Estimated by a model fitted to DFT

Calculations on Pbca ZnAs(001)/Fm3̄m GeTe(111) with ML-estimated r2SCAN+rVV10 yield an ideal work of separation of 0.52 J/m².
Calculations on Cmcm NbB(010) on P42/mnm ZnF2(100) with ML-estimated r2SCAN+rVV10 (remark: this method failed a lab check: work of separation) yield an ideal work of separation of 2.49 J/m².
With ML-estimated r2SCAN+rVV10, we obtain for P6₃/mmc Ti₂AlC(0001)/P4/mmm FePd(001) an ideal work of separation of 4.38 J/m².
Calculations on P6₃mc GaN(101̄0)/R3̄m B₆As(0001) with ML-estimated r2SCAN+rVV10 yield an ideal work of separation of 3.67 J/m².